# Output of a DFT surrogate for known or invented materials

ML-r2SCAN predicts that ordered CaMg0.5Hg0.5S2 (I-42m, No. 121) has an average lattice thermal conductivity κ_L at 300 K without isotope scattering (Boltzmann transport equation, r2SCAN) of 1.95 W/(m·K).

ML-r2SCAN gives Mo3Sb7 (Im-3m) a formation energy per atom of 0.02 eV/atom.

ML-r²SCAN+rVV10 with HSE06 band edges predicts that Al(111) on BaWO4(001) (scheelite structure) has a φ_Bn of 1.36 eV.

ML-r2SCAN predicts that a (21-1)-oriented surface of ordered PbHf0.75Ti0.25O3 (P21, No. 4) has an E_surf of 1.03 J m-2.

ML-r2SCAN gives a-SiO2/(Ac,Yb)O_x/a-HfO2 (Ac:Yb = 50:50 in the interlayer) (remark: a learned potential made the glass; this method failed a lab check; the HfO2 is largely crystalline) a threshold voltage shift of -0.468 V.

ML-r²SCAN+rVV10 predicts that amorphous Si13P7Se66Te14 (remark: a learned potential made the glass) has an E_form of -0.12 eV/atom.

ML-HSE06 predicts that melt-quenched amorphous S0.45Te0.25Ge0.19Si0.11 (remark: a learned potential made the glass) has a predicted bandgap without tail states of 2.04 eV.

ML-HSE06 gives a (0001)-oriented surface of titanium(IV) oxide (P-3m1, No. 164) (from the bulk band edges) a VBM depth below vacuum of 9.49 eV.

ML-r²SCAN with hybrid band edges predicts that the a-Cd0.7Be0.3O–gallium nitride interface (remark: a learned potential made the glass; this method failed a lab check) has an electron barrier height of -1.23 eV.

ML-r²SCAN+rVV10 predicts that a (101)-oriented surface of Nb3SeO3 (P21/m, No. 11) has an E_surf of 1.00 J m-2.

ML-r²SCAN+rVV10 predicts that the lead(100)/1L-MoSSe (Se side down) contact has a work of adhesion W_adh for rigid separation of 0.38 J m-2.

ML-r²SCAN+rVV10 predicts that a (101)-oriented surface of Bi4In4YBa3Sb4 (Pm, No. 6) has an E_surf of 0.60 J m-2.

ML-r2SCAN predicts that a (010)-oriented surface of V2ZnMgBaO8 (Iba2, No. 45) has a VBM depth below vacuum of 7.02 eV.

ML-r2SCAN predicts that Na4MoSe4S (P3) has a formation energy per atom of -0.98 eV/atom.

ML-r2SCAN gives Ga2RhNiLa (I-4m2, No. 119) a bulk modulus B of 107 GPa.

ML-r2SCAN predicts that a dilute Si impurity in fcc platinum has a solution energy E_sol (elemental solute reference) of -1.40 eV.

ML-r2SCAN predicts that C10H8Cu2N8 (P21/c, No. 14) (temperature: 300) has an average lattice thermal conductivity κ_L at 300 K without isotope scattering (Boltzmann transport equation, r2SCAN) of 1.31 W/(m·K).

ML-r²SCAN+rVV10 predicts that a (110)-oriented surface of barium orthothiosilicate (P21/c, No. 14) has a VBM depth below vacuum of 4.60 eV.

ML-r²SCAN+rVV10 with HSE06 band edges gives lead zirconate (011) with a copper disulfide (110) overlayer (remark: this method failed a lab check) a φ_Bn of 2.29 eV.

ML-r2SCAN gives Fe2Zn3Y6Nd2C7 (P-6m2, No. 187) (remark: without LO-TO splitting) a maximum zone-center phonon frequency (no LO-TO splitting) of 794 cm-1.

ML-r2SCAN predicts that the yttrium–lanthanum anti-site defect pair in YLa2 (Pnma, No. 62) (charge: 0) has an energy cost of swapping two nearby atoms of 0.05 eV.

ML-r²SCAN+rVV10 gives the lead(111)/1L-arsenene contact a work of adhesion W_adh for rigid separation of 0.41 J m-2.

ML-r²SCAN+rVV10 predicts that TbSbTe (P4/nmm, No. 129) has a formation energy per atom of -1.32 eV/atom.

ML-r²SCAN+U gives BaBiCoO4 (P-1) a shear modulus of 16.2 GPa.